Estimates for ideal, clean interfaces

| compound | method | remark | result |
|---|---|---|---|
| Pb(111) on CaF2(110) (fluorite structure) | surrogate r2SCAN+rVV10 | this method failed a lab check: a work of adhesion's change between two substrates | reversible work per unit area to separate the interface into two free surfaces 0.3 J m-2 |
| cubic Ta3Al2C (100)/tetragonal PtS (101) interface | surrogate r2SCAN+rVV10 | this method failed a lab check: work of separation | work per unit area to separate the interface into two free surfaces 3.1 J m-2 |
| Imm2 Cu2GeTe3(010) on Fm-3m KCl(100) | surrogate r2SCAN+rVV10 | this method failed a lab check: work of separation | work per unit area to separate the interface into two free surfaces 0.2 J m-2 |
| tetragonal GeO2 (100)/chalcopyrite MgGeAs2 (110) interface | surrogate r2SCAN+rVV10 | - | work per unit area to separate the interface into two free surfaces 0.7 J m-2 |
| trigonal PtS2 (0001)/cubic BeSe (111)A interface | surrogate r2SCAN+rVV10 | - | work per unit area to separate the interface into two free surfaces 0.6 J m-2 |
| Pmmn Ag3Sn(021) on P4/mbm Nb3B2(110) | surrogate r2SCAN+rVV10 | - | work per unit area to separate the interface into two free surfaces 3.1 J m-2 |
| orthorhombic TiSi (210)/trigonal BaMg2Bi2 (10-11) interface | surrogate r2SCAN+rVV10 | this method failed a lab check: work of separation | work per unit area to separate the interface into two free surfaces 1 J m-2 |
| tetragonal Hf3Te2 (001)/tetragonal BaO2 (110) interface | surrogate r2SCAN+rVV10 | this method failed a lab check: work of separation | work per unit area to separate the interface into two free surfaces 0.3 J m-2 |
| Fm-3m ScAs(100) on P21/m ZrTe3(10-1) | surrogate r2SCAN+rVV10 | - | work per unit area to separate the interface into two free surfaces 0.7 J m-2 |
| Li(110) on Sn-ended SrSnO3(010) (orthorhombic perovskite structure) | surrogate r2SCAN+rVV10 | this method failed a lab check: a work of adhesion's change between two substrates | reversible work per unit area to separate the interface into two free surfaces 3.1 J m-2 |
| rhombohedral CuAlO2 (01-12)/rhombohedral B6P (10-11) interface | surrogate r2SCAN+rVV10 | - | work per unit area to separate the interface into two free surfaces 1.8 J m-2 |
| Fm-3m Cu(100) on P42/mnm MgH2(100) | surrogate r2SCAN+rVV10 | this method failed a lab check: work of separation | work per unit area to separate the interface into two free surfaces 1.6 J m-2 |
| pyrite-type PdSb2 (110)/tetragonal CuInS2 (110) interface | surrogate r2SCAN+rVV10 | this method failed a lab check: work of separation | work per unit area to separate the interface into two free surfaces 1 J m-2 |
| CaF2 (110) (fluorite type)/Mg (0001) interface | surrogate r2SCAN+rVV10 | this method failed a lab check: a work of adhesion's change between two substrates | reversible work per unit area to separate the interface into two free surfaces 0.5 J m-2 |
| Imm2 Cu2SnTe3(010) on P6/mmm ZrB2(10-11) | surrogate r2SCAN+rVV10 | - | work per unit area to separate the interface into two free surfaces 1.8 J m-2 |
| monoclinic TaSe3 (001)/cubic ZrIr3 (110) interface | surrogate r2SCAN+rVV10 | - | work per unit area to separate the interface into two free surfaces 2.4 J m-2 |